Surrogate-model predictions

## corundum (Al2O3), Cd_Al-Be_i complex
ML-HSE06 results
binding energy (positive if they attract) (Cd_Al(-1) + Be_i(0) → Cd_Al–Be_i(-1)): 0.45 eV

## Hf0.5Zr0.5O2 in hafnia's polar orthorhombic form, with Hf and Zr in alternate (001) planes, Ti_Hf substitution paired with a lithium interstitial
ML-estimated HSE06 results
binding energy (positive if they attract) (Fermi level at the conduction band's bottom): 0.26 eV

## monoclinic HfO2, W at a site normally held by Hf adjacent to one Cd atom in place of a host Hf atom
ML-HSE06 results
equilibrium binding energy at the host's own trapped hole's level: 0 eV

## rhombohedral LaAlO3, Sn at an Al site beside Ca substituting for La
surrogate HSE06 results
binding energy at E_F = the valence band's top: -0.02 eV

## InGaZnO4 in P2/m, nearest-neighbour configuration of Ca at a site normally held by In and Ca occupying one In site, an ordered alloy
ML-HSE06 results
fixed-charge binding energy (q = -2): -0.4 eV

## hafnon, HfSiO4, P_Si substitutional defect directly beside F at a site normally held by O
ML-HSE06 results
neutral binding energy: 3.75 eV

## 4H-SiC, B on Si's site next to Ni on C's site
estimated HSE06 results
fixed-charge binding energy for B_Si(-1) + Ni_C(+1) → B_Si–Ni_C(0): 2 eV

## cuprite (Cu2O), B on Cu's site next to P on Cu's site
ML-predicted HSE06 results
complex binding energy with E_F at the conduction band's bottom: 0.46 eV

## rutile SnO2 in P42/mnm, N substituting for O and Cl on the O sublattice side by side
ML-predicted HSE06 results
reaction energy gain for Cl_O(+1) + N_O(+5) → Cl_O–N_O(+6): -1.13 eV

## bixbyite Sc2O3, extra Ni atom between lattice sites and Lu at a site normally held by Sc side by side
ML-estimated HSE06 results
complex binding energy, Lu_Sc(0) + Ni_i(-1) → Lu_Sc–Ni_i(-1): 0.19 eV

## wurtzite ZnO in P63mc, Ca_Zn substitutional defect adjacent to Ag at a site normally held by Zn
ML-estimated HSE06 results
neutral binding energy: 0.1 eV

## alpha-quartz SiO2 in P3221, C on Si's site next to Na on Si's site
estimated HSE06 results
stabilization energy of the pair in C_Si(0) + Na_Si(0) → C_Si–Na_Si(0): 1.89 eV